Machine-learned estimates follow: all values approximate what the named method would give, and none is a calculation or measurement. Some random noise has been added.

Question: For Nb(110) in contact with SrO-terminated SrTiO3(001) (cubic perovskite type) across an interface containing 10.5 magnesium atoms per square nanometre (remark: not checked against measurements), what is the interfacial work of separation in ML-r²SCAN? Answer: about 0.80 J/m^2.
Our ML-r²SCAN estimate of the separation energy per unit area (after relaxation, impurity kept on the side that minimizes the energy) for Ag(001) on PdCoO2(01-12) (delafossite type) with 3.5 atoms/nm² of hydrogen trapped beneath the film (remark: not checked against measurements) is about 1.0 J/m^2.
Within ML-r²SCAN, the relaxed work of adhesion for a film of Pt(111) on MgGa2O4(001) (spinel type) with oxygen at 4.3 atoms per nm² at the interface (remark: not checked against measurements) comes to 0.4 J/m^2.
The ML-r²SCAN data give the relaxed work of separation (impurity left on the energetically preferred surface) for Hf(0001) on Pd2Si(11-21) (Fe2P type) with 12.2 atoms of carbon per square nanometre trapped beneath the film (remark: not checked against measurements) as about 1.6 J/m^2.
As for a layer of Bi(0001) on a substrate of SiO2(110) (rutile structure) with 1.0e15 boron atoms per square centimetre sandwiched between them (remark: not checked against measurements), the relaxed interfacial work of separation with ML-r²SCAN comes out at about 0.03 J/m^2.
What does ML-r²SCAN+rVV10 give for the relaxed film-substrate work of separation of the CuPd(110)/RuO2(100) (rutile type) junction incorporating 6.2 nitrogen atoms per square nanometre (remark: this method has passed no lab check, and failed one on pairs that react)? about 1.35 J/m^2.
For the Ga(010)/TiO2(110) (rutile structure) interface with 0.44 ML of silicon (remark: not checked against measurements), the impurity-modified work of separation expected from ML-r²SCAN is about 0.6 J/m^2.
